These calculated values have been blurred a little, so none is exact

approximate HSE06 predicts that Ta on Hf's site next to interstitial H in HfO2 (space group Pca21) (remark: some electrons of Ta_Hf–H_i(-5) may be the host's own) has a (−3/−5) charge transition level above the VBM of 5.75 eV.
approximate HSE06 gives B on Si's site next to Cl on C's site in 4H-SiC (space group P63mc) a binding energy Eb ((B_Si–Cl_C) (q = 0) from B_Si (q = -1) + Cl_C (q = +1), energy cost of separating the pair) of 2.36 eV.
approximate HSE06 predicts that a defect pair of substitutional carbon on the oxygen site and an interstitial hydrogen atom in monoclinic ordered Hf0.5Zr0.5O2 (space group Pc, no. 7) (alloy in an ordered configuration) has a (−1/−3) charge transition level above the VBM of 5.14 eV.
approximate HSE06 predicts that a defect pair of substitutional carbon on the gallium site and substitutional zinc on the gallium site in gallium nitride (GaN) has a (+1/0) charge transition level above the VBM of 1 eV.